Values estimated by a neural network for known or invented materials (not simulated directly):

Within ML-r2SCAN+rVV10 with HSE06 band edges, C2/m As2Te3(100) on Amm2 BaTiO3(010) is found to have a VBO (As2Te3 relative to BaTiO3) of 2.1 eV.
Ia-3 In2O3(100) on R-3c Al2O3(01-12) was studied in ML-r2SCAN+rVV10 with HSE06 band edges, where its VBO (In2O3 relative to Al2O3) equals 0.7 eV.